## SrPbZnWO6 in I-4, (101) surface
ML-r²SCAN+rVV10 results
surface energy γ: 0.9 J/m^2

## CsNp3O9 in C2/c
ML-r2SCAN results
estimated band gap: 0.4 eV

## Y3InSe6 in R3
ML-r2SCAN results
mean κ_lat at 300 K with no phonon–isotope scattering (r2SCAN phonon BTE): 1.7 W/(m·K)

## zinc(II) selenide (ZnSe) in R3m, Zn_i
ML-r²SCAN+rVV10 with HSE06 band edges results
remark: further charges may be stable
transition level ε(0/+1) measured from the VBM: 1.9 eV

## amorphous Al45Sc33Si22 oxide
an ML model of a learned potential results
mass density: 3.0 g/cm^3

## Zr3CuC in Fdd2
ML-r2SCAN results
estimated band gap: 0.0 eV

## HgxZn1−xSe (x = 0.5)/InP heterojunction, pseudomorphic on In0.375Ga0.625As(001)
ML-HSE06 + spin-orbit coupling results
remark: this method failed a lab check
conduction-band offset (second layer minus the first layer): 0.6 eV

## elemental gallium (Ga) in I4_1/amd, As at infinite dilution
ML-r2SCAN results
dissolution energy from the elemental solute: 0.4 eV

## KTbS2 in R-3m, Ca on K's site
ML-HSE06 results
remark: further charges may be stable; 4f levels left out
transition level ε(0/+1) measured from the VBM: 3.2 eV

## Cs7RbSr4Eu4Sb8 in P-4m2
ML-HSE06 results
estimated band gap: 1.5 eV

## KxNa1−xTaO3 (x = 0.5)/SrSnO3 heterojunction, pseudomorphic on SrTiO3(001)
an ML model of a dielectric-dependent hybrid + spin-orbit coupling results
remark: this method failed a lab check
conduction-band offset (second layer minus the first layer): 0.3 eV

## tetragonal Ni3P(110)/orthorhombic AlGaN2(010) [wurtzite (10-10)] Schottky contact, coincidence cell 3
ML-r²SCAN+rVV10 with HSE06 band edges results
remark: this method failed a lab check
Schottky barrier to the conduction band: 2.2 eV

## monocalcium gallate (CaGa2O4) in P2_1, T/K = 300
ML-r2SCAN results
monoisotopic lattice thermal conductivity: 2.1 W/(m·K)

## Cu3WO6 in R-3
ML-r²SCAN+U results
average linear thermal expansion coefficient at 300 K: 10 ppm/K

## Mg2Si2As3P in C2, Eu_Mg
ML-r²SCAN with HSE06 band edges results
remark: further charges may be stable
transition level ε(0/+1) measured from the VBM: 0.5 eV

## amorphous Ta69Ti16Ni7Hf8
ML-r2SCAN results
remark: a learned potential made the glass; the modulus is about 15% above a fully relaxed glass's
E: 120 GPa